Estimates from a network trained on simulations for real and hypothetical materials

InAlAs (50% In)/In₀.₁₈₇₅Ga₀.₈₁₂₅As₀.₉₃₇₅Sb₀.₀₆₂₅ interface on GaP₀.₈₇₅Sb₀.₁₂₅(110) | ML-HSE06 + SOC (remark: this method failed a lab check) | hole barrier from the first layer into the second: -0.28 eV
amorphous Y64B36 oxide | ML-r2SCAN (remark: a learned potential made the glass) | static dielectric constant: 13.8
amorphous Ti31As9Al29Se31 | ML-r2SCAN (remark: a learned potential made the glass) | static dielectric constant: 15.7
ordered Nb₀.₇₅Ta₀.₂₅ (331) (Fm-3m) | ML-r2SCAN+rVV10 | surface energy: 2.82 J/m²
amorphous Si35As16Se49 | ML-r2SCAN with HSE06's shift (remark: a learned potential made the glass; this method failed a lab check) | estimated Tauc gap: 2.10 eV
Ag₂SO₄ (Fddd), N_{O} | ML-HSE06 (remark: further charges may be stable) | transition level above valence band (0/-1): 1.30 eV
amorphous Ge9Se50S41 | ML-r2SCAN+rVV10 (remark: a learned potential made the glass) | density: 3.32 g/cm³
CoSn (10-10) (P6/mmm)/CuCl (110) (F-43m) contact | ML-r2SCAN+rVV10 with HSE06 band edges (remark: this method failed a lab check) | electron barrier: 1.35 eV